# Estimates from a network trained on simulations (not simulated directly)

With ML-r²SCAN, we obtain for Ir6NiSn (P4/mmm) a bulk modulus of 298 GPa.

With ML-r²SCAN, we obtain for Be20PoS19 (I-4) a predicted band gap of 2.9 eV.

Calculations on amorphous SiO2/HfO2 with an oxide layer of 50% Be and 50% Lu, at 3.6×10¹⁴ cations/cm² with ML-r²SCAN (remark: a learned potential made the glass; this method failed a lab check; the HfO2 is largely crystalline) yield a threshold shift of -0.13 V.

Calculations on BiO2 (P21/c) with ML-r²SCAN yield a hole mass of 2.8 m_e.

Calculations on La2Sc6V3SnSb12Pt16 (Cmm2, no. 35) with ML-r²SCAN yield a plasma frequency of 1.5 eV.

Calculations on V3P12WO36 (P1, no. 1) with ML-r²SCAN yield a bulk modulus of 50 GPa.

Calculations on the junction between ZnSe and Sn0.03125Ge0.96875, (110) orientation, at the in-plane lattice constant of GaP0.625Sb0.375 with ML-HSE06 + spin-orbit coupling (remark: this method failed a lab check) yield an electron barrier from the first layer into the second of -0.2 eV.

Calculations on 1L-MoSi2N4 in contact with Tl(0001) with ML-r2SCAN+rVV10 with HSE06 band edges (remark: this method failed a lab check) yield an electron barrier of 0.0 eV.